Surrogate-model predictions

rhombohedral lanthanum aluminum oxide (R-3c, #167), Mg-on-Al substitution paired with a Fe interstitial; surrogate HSE06 hybrid DFT; association energy (energy cost of separating the pair) for Mg_{Al}′ + Feᵢ•••• -> (Mg_{Al}–Feᵢ)••• 1.09 eV
2H-MoS2 (P63/mmc), Se on S's site next to interstitial Fe; ML-predicted HSE06 hybrid DFT; association energy (energy cost of separating the pair) for neutral defects -0.03 eV
germanium, Ti substitutional paired with a Li interstitial; estimated HSE06 hybrid DFT; association energy (energy cost of separating the pair) for Fermi energy at the conduction band edge 0.11 eV
ferroelectric orthorhombic hafnium dioxide, F-on-O substitution paired with a Fe-on-Hf substitution; estimated HSE06 hybrid DFT; association energy (energy cost of separating the pair) for Fermi energy at the conduction band edge 0.45 eV
bixbyite indium sesquioxide (Ia-3, #206), C-on-O substitution paired with a S-on-O substitution; ML-predicted HSE06 hybrid DFT; association energy (energy cost of separating the pair) for C_{O}•• + S_{O}× -> (C_{O}–S_{O})•• 0.86 eV
low quartz (silicon(IV) oxide), Li-on-Si substitution paired with a K interstitial; estimated HSE06 hybrid DFT; association energy (energy cost of separating the pair) for Fermi energy at mid-gap 3.29 eV
aluminium nitride, Fe-on-Al substitution paired with an Al vacancy defect; ML-predicted HSE06 hybrid DFT; association energy (energy cost of separating the pair) for Fe_{Al}× + Vac_{Al}′′ -> (Fe_{Al}–Vac_{Al})′′ 0.4 eV
anatase TiO2 (I41/amd), Zn on Ti's site next to interstitial H; ML-HSE06 hybrid DFT; association energy (energy cost of separating the pair) for Zn_{Ti}′′ + Hᵢ• -> (Zn_{Ti}–Hᵢ)′ 0.45 eV
theta-Al2O3 (C2/m), Y on Al's site next to a vacancy of Al; surrogate HSE06 hybrid DFT; association energy (energy cost of separating the pair) for neutral defects 0.56 eV
romarchite (tin(II) oxide), F-on-O substitution paired with a Re-on-Sn substitution; ML-predicted HSE06 hybrid DFT; association energy (energy cost of separating the pair) for Fermi energy at the valence band edge -0.75 eV
zinc-blende SiGe (F-43m), N on Ge's site next to interstitial N, an ordered alloy; estimated HSE06 hybrid DFT; association energy (energy cost of separating the pair) for N_{Ge}× + Nᵢ× -> (N_{Ge}–Nᵢ)× 1.88 eV
magnesium monoxide, Na-on-Mg substitution paired with a Cl interstitial; ML-HSE06 hybrid DFT; association energy (energy cost of separating the pair) for Na_{Mg}× + Clᵢ• -> (Na_{Mg}–Clᵢ)• 0.69 eV
HfZrO4 (Pc), Na on Zr's site next to Y on Hf's site, an ordered alloy; surrogate HSE06 hybrid DFT; association energy (energy cost of separating the pair) for Na_{Zr}• + Y_{Hf}• -> (Na_{Zr}–Y_{Hf})•• 0.66 eV
monoclinic ZrO2 (P21/c), interstitial O next to interstitial vanadium (V, which isn't a vacancy); estimated HSE06 hybrid DFT; association energy (energy cost of separating the pair) for neutral defects 3.63 eV
cubic diamond (carbon), Cu interstitial paired with a Na interstitial; ML-HSE06 hybrid DFT; association energy (energy cost of separating the pair) for Cuᵢ• + Naᵢ• -> (Cuᵢ–Naᵢ)•• -0.7 eV
4H-carborundum (P6₃mc, #186), O-on-Si substitution paired with a Pd-on-Si substitution; estimated HSE06 hybrid DFT; association energy (energy cost of separating the pair) for O_{Si}• + Pd_{Si}′ -> (O_{Si}–Pd_{Si})× 1.31 eV
InGaZnO4 (P2/m), Ga on O's site next to Ti on Zn's site, an ordered alloy; surrogate HSE06 hybrid DFT; association energy (energy cost of separating the pair) for Fermi energy at the valence band edge -2.27 eV
zircon-type hafnium(IV) silicate, Fe interstitial paired with a Ni interstitial; ML-predicted HSE06 hybrid DFT; association energy (energy cost of separating the pair) for Feᵢ× + Niᵢ′′ -> (Feᵢ–Niᵢ)′′ 0.95 eV
wurtzite beryllium monoxide (P6₃mc, #186), Hf-on-Be substitution paired with a Sr-on-Be substitution; ML-predicted HSE06 hybrid DFT; association energy (energy cost of separating the pair) for neutral defects 0.78 eV
zinc monoxide, Ga-on-Zn substitution paired with a Li interstitial; ML-predicted HSE06 hybrid DFT; association energy (energy cost of separating the pair) for neutral defects -0.56 eV
zircon (ZrSiO₄), Cd-on-Si substitution paired with a Si-on-O antisite defect; surrogate HSE06 hybrid DFT; association energy (energy cost of separating the pair) for neutral defects 6.61 eV
cubic yttrium(III) oxide (Ia-3, #206), F-on-O substitution paired with a K-on-Y substitution; estimated HSE06 hybrid DFT; association energy (energy cost of separating the pair) for neutral defects 4.75 eV
beta-trisilicon tetranitride, As-on-Si substitution paired with a B-on-Si substitution; ML-estimated HSE06 hybrid DFT; association energy (energy cost of separating the pair) for As_{Si}• + B_{Si}× -> (As_{Si}–B_{Si})• 0.18 eV
gallium mononitride, Sc-on-Ga substitution paired with a Ti-on-Ga substitution; ML-predicted HSE06 hybrid DFT; association energy (energy cost of separating the pair) for Fermi energy at the conduction band edge 0.13 eV